Estimated by a model fitted to DFT

{"formula": "2H-MoS₂", "sg": "#194", "case": "gallium substituting for molybdenum next to gallium substituting for sulfur", "xc": "surrogate DFT-HSE06", "binding energy (positive if they attract) (Ga_Mo(-1) + Ga_S(0) → Ga_Mo–Ga_S(-1)) [eV]": 1.27}
{"formula": "bixbyite In₂O₃", "sg": "#206", "case": "carbon substituting for indium next to carbon substituting for oxygen", "xc": "estimated DFT-HSE06", "remark": "shallow levels aren't counted", "transition level below conduction band (+7/+5) [eV]": 1.88}
{"formula": "orthorhombic Si₂N₂O", "sg": "#36", "case": "interstitial barium diffusion, q = +2", "xc": "ML-DFT-r2SCAN", "migration barrier [eV]": 1.39}
{"formula": "MgO", "sg": "Fm-3m", "case": "La on Mg's site next to interstitial Cu", "xc": "estimated DFT-HSE06", "binding energy (positive if they attract) (between neutral defects) [eV]": 1.82}
{"formula": "hexagonal GeO₂", "case": "chlorine substituting for oxygen next to magnesium substituting for germanium", "xc": "surrogate DFT-HSE06", "binding energy (positive if they attract) (Cl_O(+1) + Mg_Ge(+1) → Cl_O–Mg_Ge(+2)) [eV]": 1.19}
{"formula": "alpha-SnO", "sg": "#129", "case": "lithium substituting for tin next to an oxygen vacancy", "xc": "ML-DFT-HSE06", "binding energy (positive if they attract) (Li_Sn(-1) + v_O(+2) → Li_Sn–v_O(+1)) [eV]": 0.63}
{"formula": "CuAu-I ordered In₀.₅Ga₀.₅As", "case": "germanium substituting for indium next to the iron interstitial, alloy in an ordered configuration", "xc": "surrogate DFT-HSE06", "remark": "shallow levels aren't counted", "transition level above valence band (+2/+1) [eV]": 0.27}
{"formula": "2H-WS₂", "sg": "#194", "case": "niobium substituting for tungsten next to zirconium substituting for tungsten", "xc": "ML-DFT-HSE06", "binding energy (positive if they attract) (between neutral defects) [eV]": -0.06}